Neural-network predictions (not first-principles results).

We ran ML-DFT-r2SCAN on CoRh3Ga4 [P4/mmm] and found that its optical reflectivity R at 550 nm is 46.1 %.